Approximate values from a learned model for real and hypothetical materials

We ran ML-hybrid DFT (HSE06) on HfAlZn7Cu2Ni in No. 63 and found that its predicted E_gap is 0.00 eV.
We ran ML-HSE06+D3 on RhAlO3 in No. 148 and found that its predicted E_gap is 3.77 eV.
We ran ML-hybrid DFT (HSE06) on LaPO4 in No. 61 and found that its predicted E_gap is 7.41 eV.
When Y2Al3Mo5N15 in No. 148 is calculated with ML-hybrid DFT (HSE06), the predicted E_gap is 2.29 eV.
We ran ML-hybrid DFT (HSE06) on Na3B20 in No. 65 and found that its predicted E_gap is 0.00 eV.
We ran ML-hybrid DFT (HSE06) on Al6NpO12 in No. 148 and found that its predicted E_gap is 3.67 eV.
When ThIBrF in No. 160 is calculated with ML-hybrid DFT (HSE06), the predicted E_gap is 1.68 eV.
When MgHVTeO6 in No. 4 is calculated with ML-hybrid DFT (HSE06), the predicted E_gap is 4.07 eV.